At the ML-r²SCAN level, yttrium silicon magnesium oxide glass (Si/(Y+Si+Mg) = 0.36, Mg/(Y+Si+Mg) = 0.09) (remark: a learned potential made the glass) shows an estimated electronic gap counting tail states of 4.48 eV.
At the ML-r²SCAN level, Au5Pd6Nd in #71 shows a formation enthalpy of -0.38 eV atom⁻¹.
According to ML-r²SCAN, MoNb7Ti2Te12S4 in #187 has an estimated E_gap of 0.00 eV.
According to ML-r²SCAN, the Cr–La antisite pair in Ir5CrLa2Si2 in #127 (charge: 0) has a total energy change on exchanging the positions of two nearby atoms of 1.89 eV.
According to ML-HSE, an aluminum dopant on a titanium site in Ti3O3N2 in #8 (remark: further charges may be stable) has a trap level E_t − E_v (−1/0) of 0.41 eV.
According to ML-r2SCAN+rVV10, the La (001)/Ca-terminated CaZrO3 (010) interface (remark: this method failed a lab check) has an interface separation energy of 1.35 J m-2.
At the ML-r2SCAN, quasi-harmonic to first order level, Y3Ge6N11 in #149 shows a r2SCAN-calculated average linear thermal expansivity at T = 300 K of 4.5 ×10⁻⁶ K⁻¹.
According to ML-r²SCAN, SrAu3In4 in P4/mmm has a plasma frequency of 5.98 eV.
According to ML-r²SCAN, GdSi on InGaAs2(001) has an energy per unit interface area of -0.55 J m-2.
At the ML-r2SCAN+rVV10 with HSE06 band edges level, a tantalum dopant on a lutetium site in CrAu2LuS4 in #15 (remark: further charges may be stable) shows a trap level E_t − E_v (−1/0) of 1.73 eV.
At the ML-r²SCAN level, Ni2Ga12Cr4Hf6Sb6As3 in #5 shows a resistivity ρ at 300 K of 103 μΩ cm.
At the ML-r2SCAN+rVV10 level, Hf-Ge-Si-Sn glass (34 at.% Ge, 9 at.% Si and 6 at.% Sn, balance Hf) (remark: a learned potential made the glass) shows an E of 116 GPa.